Within ML-r²SCAN, amorphous silicon lanthanum tantalum oxynitride (La/(Si+La+Ta) = 0.19, Ta/(Si+La+Ta) = 0.18, N/(N+O) = 0.19) (remark: a learned potential made the glass) is found to have an energy of formation of -2.68 eV per atom.
AlGa on top of Al<sub>2</sub>O<sub>3</sub> was studied in ML-r²SCAN (remark: a learned potential made the glass; this method failed a lab check), where its WF_eff equals 3.78 eV.